Output of a DFT surrogate for known or invented materials:

ML-r²SCAN+rVV10 run on CaBi(AsO4)Cl2 (P-1) finished: predicted bandgap = 4.12 eV
ML-r²SCAN+rVV10 run on amorphous Al36Ta28Si24Hf12 oxynitride with 22% N (remark: a learned potential made the glass) finished: modulus of elasticity = 131 GPa